| formula | space group | system | theory | ΔEf [eV] |
|---|---|---|---|---|
| Hf2Ti4Sn3C3 | C2/c | neutral C vacancy, C-rich | ML-r2SCAN meta-GGA | 3.00 |
| Tm3CoSi3 | C2/m | neutral Si vacancy, Si-rich | ML-r2SCAN meta-GGA | 2.76 |
| Ir5Ba7 | I4mm | neutral Ba vacancy, Ba-rich | ML-r2SCAN meta-GGA | 1.59 |
| MnAl3SiB7Ru20 | No. 35 | neutral ruthenium vacancy defect (Vac_Ru), Ru-rich | ML-r2SCAN meta-GGA | 1.41 |
| Hf2TiC3 | No. 164 | neutral carbon vacancy defect (Vac_C), C-rich | ML-r2SCAN meta-GGA | 0.84 |
| La3PdGe3 | Imm2 | neutral La vacancy, La-rich | ML-r2SCAN meta-GGA | 3.29 |
| wadeite-type Rb2HfSi3O9 | - | neutral rubidium vacancy defect (Vac_Rb), Rb-rich | ML-r2SCAN meta-GGA | 5.82 |
| CsLiZrS3 | No. 63 | neutral sulfur vacancy defect (Vac_S), S-rich | ML-r2SCAN meta-GGA | 3.98 |